Machine-learning estimates, not calculations

Compound  Functional  Remark  Work of separation [J/m²]
P-6m2 molybdenum phosphide (0001) on a Pnma Pd3B (001) substrate  ML-estimated r2SCAN+rVV10  -  4.01
P6_3/mmc AuSn (10-10) on a P6_3/mmc hafnium (10-11) substrate  ML-estimated r2SCAN+rVV10  -  3.24
I4/mmm Na2HgO2 (110) on a Pnma AlO2H (100) substrate  ML-estimated r2SCAN+rVV10  -  0.56
Pnma Pd3B (001) on an Im-3m lithium (110) substrate  ML-estimated r2SCAN+rVV10  -  2.43
I4/m Nb21S8 (110) on a Fm-3m gold (111) substrate  ML-estimated r2SCAN+rVV10  -  3.78
P6_3/mmc erbium (0001) on a Fd-3m dititanium carbide (111) substrate  ML-estimated r2SCAN+rVV10  -  3.64
I4/mcm Nb5Ge3(110) on Fd-3m YNi2(110)  ML-estimated r2SCAN+rVV10  -  4.01
Mo(110) on Al-ended V2AlC(0001) (211 MAX structure)  ML-estimated r2SCAN+rVV10  this method has passed no lab check, and failed one on pairs that react  4.54